Surrogate-model predictions for known or invented materials.

We ran ML-HSE06 hybrid DFT on C13Rb9BF2P2Ru [Cc] and found that its estimated band gap is 2.84 eV.
When a Pt substitutional on Sn (Pt_Sn) in Sn2O(SO4) [P-421c] is calculated with ML-r2SCAN with HSE06 band edges (remark: further charges may be stable), the transition level above valence band (0/-1) is 2.49 eV.